## non-crystalline AsSbSe (atomic ratio As:Sb:Se = 26:10:64)
ML-HSE results
remark: a learned potential made the glass
estimated gap without tail states: 2.02 eV

## non-crystalline Hf–Ge–Al–O (17.1 at.% Hf, 12.3 at.% Ge, 4.8 at.% Al and 65.9 at.% O)
ML-HSE results
remark: a learned potential made the glass
estimated electronic gap counting tail states: 4.96 eV

## amorphous Si19Se65Te16
ML-HSE results
remark: a learned potential made the glass
estimated gap without tail states: 2.13 eV

## amorphous Sc51As49 oxide
ML-HSE results
remark: a learned potential made the glass
estimated electronic gap counting tail states: 4.91 eV

## non-crystalline Si–Ta–Sc–Sr–O (19.9 at.% Si, 5.2 at.% Ta, 5.2 at.% Sc, 4.5 at.% Sr and 65.2 at.% O)
ML-r²SCAN results
remark: a learned potential made the glass
estimated electronic gap counting tail states: 4.18 eV

## non-crystalline SiSbTeSe (atomic ratio Si:Sb:Te:Se = 8:6:34:52)
ML-r2SCAN+D3 results
remark: a learned potential made the glass
estimated gap without tail states: 1.23 eV

## non-crystalline TaAsSbTeSe (atomic ratio Ta:As:Sb:Te:Se = 17:12:7:50:14)
ML-HSE results
remark: a learned potential made the glass
estimated gap without tail states: 1.50 eV

## non-crystalline Sr–Te–La–O–N (22.9 at.% Sr, 15.7 at.% Te, 6.3 at.% La, 37.4 at.% O and 17.6 at.% N)
ML-HSE results
remark: a learned potential made the glass
estimated electronic gap counting tail states: 2.99 eV

## non-crystalline Si–Ti–Al–Y–O (14.5 at.% Si, 8.5 at.% Ti, 7.4 at.% Al, 5 at.% Y and 64.6 at.% O)
ML-HSE results
remark: a learned potential made the glass
estimated electronic gap counting tail states: 4.59 eV

## amorphous Al61Si27Y12 oxide
ML-r²SCAN results
remark: a learned potential made the glass
estimated electronic gap counting tail states: 4.42 eV

## non-crystalline GaAsTeS (atomic ratio Ga:As:Te:S = 2:7:87:4)
ML-r2SCAN+D3 results
remark: a learned potential made the glass
estimated gap without tail states: 0.86 eV

## amorphous Al70La30 oxide
ML-HSE results
remark: a learned potential made the glass
estimated electronic gap counting tail states: 5.25 eV

## non-crystalline Si–Sc–Ta–O–N (15.7 at.% Si, 13.1 at.% Sc, 8.6 at.% Ta, 42.6 at.% O and 20 at.% N)
ML-r²SCAN results
remark: a learned potential made the glass
estimated electronic gap counting tail states: 2.87 eV

## non-crystalline GeSiTeSe (atomic ratio Ge:Si:Te:Se = 32:12:24:32)
ML-HSE results
remark: a learned potential made the glass
estimated gap without tail states: 1.73 eV

## amorphous Si76Y20Ta4 oxide
ML-HSE results
remark: a learned potential made the glass
estimated electronic gap counting tail states: 5.73 eV

## non-crystalline Si–Al–O (27.9 at.% Si, 6.5 at.% Al and 65.6 at.% O)
ML-r²SCAN results
remark: a learned potential made the glass
estimated electronic gap counting tail states: 5.01 eV

## amorphous Sb73Ta24Mg3 oxide
ML-HSE results
remark: a learned potential made the glass
estimated electronic gap counting tail states: 3.75 eV

## non-crystalline Si–Ta–Sc–O–N (31.1 at.% Si, 2.5 at.% Ta, 1.8 at.% Sc, 51.7 at.% O and 12.9 at.% N)
ML-HSE results
remark: a learned potential made the glass
estimated electronic gap counting tail states: 4.08 eV

## non-crystalline AsSbTeS (atomic ratio As:Sb:Te:S = 33:22:19:26)
ML-HSE results
remark: a learned potential made the glass
estimated gap without tail states: 1.70 eV

## amorphous La37Al33Si30 oxide
ML-HSE results
remark: a learned potential made the glass
estimated electronic gap counting tail states: 5.54 eV

## non-crystalline Si–Ti–O (28.7 at.% Si, 4.7 at.% Ti and 66.7 at.% O)
ML-r²SCAN results
remark: a learned potential made the glass
estimated electronic gap counting tail states: 3.97 eV

## non-crystalline SiSbSe (atomic ratio Si:Sb:Se = 9:10:81)
ML-HSE results
remark: a learned potential made the glass
estimated gap without tail states: 2.01 eV

## amorphous Al58Si42 oxynitride with 40% N
ML-HSE results
remark: a learned potential made the glass
estimated electronic gap counting tail states: 4.21 eV

## non-crystalline Si–Ta–O–N (29.4 at.% Si, 4.4 at.% Ta, 58.9 at.% O and 7.3 at.% N)
ML-HSE results
remark: a learned potential made the glass
estimated electronic gap counting tail states: 4.02 eV